Estimates, from a fitted model

# ML-estimated band gap [eV]; ML-estimated optical dielectric constant; ML-estimated melting point [K]
RbZnCr5Cd4Te13 = 0.53 9.7 1100
Cs6Na3Y3SbCl21 = 4.57 2.80 950
C6H8Br9.98Cl0.02O10 = 3.69 3.04 320
W0.99Sb0.01O3 = 2.78 5.5 1700
LiMg2GaTe4 = 2.38 5.7 1100
Pr2ZnIrO6 = 0.75 6.9 1800
Pb0.81Sr0.19S = 1.18 12.0 1300
Be2BO3F0.2Cl0.8 = 7.98 2.43 1600